Values estimated by a neural network for known or invented materials (not first-principles results).

With ML-r²SCAN, we obtain for In1 Pd4 Ti2 Zr3 (P-31m) a R_min at the reflectivity dip of 44.1 %.
With ML-r²SCAN, we obtain for Mn1 Mo7 Pt8 Rh8 Ta8 (Imm2) a R_min at the reflectivity dip of 54.8 %.
With ML-r2SCAN+rVV10, we obtain for Ni3 S4 (R-3m) a R_min at the reflectivity dip of 53.7 %.
Calculations on Hf4 Ni1 Pt3 (Pmm2) with ML-r2SCAN+rVV10 yield a R_min at the reflectivity dip of 42.7 %.
Calculations on As1 N2 Si1 Ti4 (P-6m2) with ML-r²SCAN yield a R_min at the reflectivity dip of 51.7 %.
With ML-r²SCAN, we obtain for Pt4 Sr1 Zn8 (I4/mmm) a R_min at the reflectivity dip of 38.0 %.
Calculations on Ir2SnB (Cmcm) with ML-r²SCAN yield a R_min at the reflectivity dip of 43.3 %.
With ML-r²SCAN, we obtain for Sc2 Sr1 Ti2 (Cmcm) a R_min at the reflectivity dip of 50.2 %.
Calculations on Al2 Ca1 Si2 Y1 (P-3m1) with ML-r²SCAN yield a R_min at the reflectivity dip of 41.2 %.
Calculations on Ti1 W1 Zr2 (P4/mmm) with ML-r²SCAN yield a R_min at the reflectivity dip of 46.0 %.
With ML-r²SCAN, we obtain for Ge1 Hf2 O2 (I4/mmm) a R_min at the reflectivity dip of 32.9 %.
With ML-r²SCAN, we obtain for La1 Mg1 Tl1 (Cmmm) a R_min at the reflectivity dip of 54.1 %.